Estimates, from a fitted model

ML-estimated shear modulus [GPa]
K0.05Cs0.95Cl 9.1
Pd2Se3 17.3
Co3Re 127
Mo5Ga3 101
Be2Ge 96
Cs2BaMo2O8 14.5
SnB2Au2 43.9
Fe0.2Ga0.8 64
Ce2N3 64
ordered Sr2Ti3Sn1.5Ge2.5 39.2
La2SiNi9 59
Si2SnBr8Cl4 4.23
Hf3TiGa3Co3 73
Ba3Sn4O11 73
V2GaB2 144
Br2O5 11.4
Mg3Sb1.4925Bi0.4726Cr0.0249Te0.01 15.0
YFeMo 41.3
Ni3S 56
nickel(III) chloride 14.7
ErMnGaO4 64
NaHgF3 16.1
YMnAl5 73
Hf3SeO9 71
YGe2 32.5
KSrF3 22.8
Mo0.9Nb0.1 124
TeSm2 28.9
CrRu 102
Ce3Ni 12.7
La6Cd3Fe2O15 53
Mo0.99Ir0.01 126